| formula | symmetry | system | functional | remark | result |
|---|---|---|---|---|---|
| film of palladium(110) on Cd$_{3}$Sb$_{2}$(10-11) (P-3m1), lattice match 2 | - | - | ML-r2SCAN+rVV10 with HSE06 band edges | this method failed a lab check | electron barrier -0.08 eV |
| MgMnZn$_{2}$Sn$_{2}$ | R-3, No. 148 | - | ML-r2SCAN, quasi-harmonic to first order | - | mean linear thermal expansion at 300 K by r2SCAN 20.7 10⁻⁶/K |
| La$_{3}$Mo$_{4}$O$_{16}$F | P-1, No. 2 | Eu$_\text{La}$ | ML-r2SCAN with HSE06 band edges | further charges may be stable | transition level above valence band (0/-1) 3.68 eV |
| K$_{6}$SeS$_{2}$ | Immm, No. 71 | - | ML-r2SCANh | - | electronic permittivity 2.92 |
| Ca0.5Pb0.5ZrO3/La0.5Y0.5Al0.75Ga0.25O3 on CaSnO3(001) | - | - | an ML model of a dielectric-dependent hybrid with spin–orbit coupling | this method failed a lab check | hole barrier from the first layer into the second 1.27 eV |
| In0.5625Ga0.4375As0.3125Sb0.6875/In0.8125Ga0.1875As on CdSe(001) | - | - | ML-HSE06 with spin–orbit coupling | this method failed a lab check | hole barrier from the first layer into the second 0.52 eV |
| PbO2F | Imma | - | ML-HSE06 | - | predicted band gap 0.97 eV |
| Tl$_{7}$Sn$_{9}$B$_{6}$Rh$_{14}$ | Fmmm, No. 69 | - | ML-r2SCAN | - | bulk modulus 67 GPa |